Machine-learning estimates for possibly hypothetical materials.

When Au6Ba2MgSi (space group P4/mmm) is calculated with ML-r²SCAN, the real part of the dielectric function at 633 nm is -5.

We ran ML-r²SCAN on Mn3Rh4Zn (space group Im-3m) and found that its spin polarisation at the Fermi level is 30 %.

When RuAl (110) on CaO (110) is calculated with ML-r²SCAN+rVV10 (remark: this method failed a lab check), the work of adhesion (capped at twice the metal surface energy) is 1.7 J m⁻².

We ran ML-r²SCAN on the (100) face of HgO4Si2 (space group F-43m) (from the bulk band edges) and found that its electron affinity is 3.8 eV.